Estimates for ideal, clean interfaces

Compound & Theory & Remark & Result \\
\hline
TmAu(100) deposited on PtTe₂(0001) & ML-estimated r2SCAN+rVV10 & - & work of interfacial separation 2.14 J m-2 \\
Nb₃S₄(10-10) deposited on CdF₂(110) & ML-estimated r2SCAN+rVV10 & this method failed a lab check: work of separation & work of interfacial separation 1.58 J m-2 \\
ZrO₂(100) (polar orthorhombic hafnia type)–Na(110) interface & ML-estimated r2SCAN+rVV10 & this method failed a lab check: a work of adhesion's change between two substrates & work of separation (WoS) 0.92 J m-2 \\
P63mc BeO(10-10) on I4/mcm Ba3TiS5(001) & ML-estimated r2SCAN+rVV10 & - & work of interfacial separation 0.56 J m-2 \\
Fm-3m Au(110) on I-42m V3S(101) & ML-estimated r2SCAN+rVV10 & - & work of interfacial separation 2.94 J m-2 \\
TmIn₃(100) deposited on cubic SrZrO₃(100) & ML-estimated r2SCAN+rVV10 & this method failed a lab check: work of separation & work of interfacial separation 1.27 J m-2 \\
Na₂Se(111) deposited on Ta₂O₅(100) & ML-estimated r2SCAN+rVV10 & - & work of interfacial separation 0.47 J m-2 \\
Fd-3m LiZn(111) on Im-3m W(111) & ML-estimated r2SCAN+rVV10 & - & work of interfacial separation 3.67 J m-2 \\